Learned estimates of DFT results.

Cu2GeSe3 in Cc, (110) surface by ML-r2SCAN+rVV10 => specific surface energy 0.52 J m⁻²
amorphous Hf$_{0.62}$Al$_{0.38}$O$_{0.831}$N$_{0.653}$ by ML-r2SCAN+rVV10 (remark: a learned potential made the glass) => ρ 7.90 g/cc
NaIn(100) [Pm-3m]/BaBr$_{2}$(100) [Pnma] interface by ML-r2SCAN+rVV10 (remark: this method failed a lab check) => W$_{sep}$ 0.38 J m⁻²
strontium zinc oxide Sr$_{2}$ZnO$_{3}$ in Cmc2$_{1}$, native oxygen interstitial ($\mathrm{O_{i}}$) by ML-r2SCAN with HSE06 band edges (remark: further charges may be stable) => (0/-) CTL above the VBM 2.02 eV
NaCdBSe$_{3}$ in P-1, at 300 kelvin by ML-r2SCAN => isotope-pure lattice thermal conductivity (LTC) 0.61 W/m-K
barium gold arsenide BaAuAs in P6$_{3}$/mmc by ML-r2SCAN => bulk modulus K 59 GPa
ZnPtTeO$_{6}$ in I2$_{1}$2$_{1}$2$_{1}$, at 300 kelvin by ML-r2SCAN => isotope-pure lattice thermal conductivity (LTC) 11.5 W/m-K
LaBO$_{3}$(100) [Pnma]/SiGe(110) [F-43m] heterostructure by ML-r2SCAN+rVV10 with HSE06 band edges => VBO (LaBO$_{3}$ − SiGe) -4.19 eV
a-Sm$_{0.8}$Si$_{0.2}$O$_{1.37}$N$_{0.15}$ in contact with GaN by ML-r2SCAN with hybrid band edges (remark: a learned potential made the glass; this method failed a lab check; 4f levels left out) => electron injection barrier 1.71 eV
LaPb3 on SiGe(001) by ML-r2SCAN with HSE06 band edges (remark: this method failed a lab check) => n-type barrier height 0.39 eV
palladium platinum carbide Pd$_{3}$Pt$_{3}$C$_{2}$ in Cmcm by ML-r2SCAN => ω$_{p}$ 4.40 eV
amorphous Ni$_{40}$W$_{48}$B$_{9}$P$_{3}$ by ML-r2SCAN (remark: a learned potential made the glass) => ρ 14.83 g/cc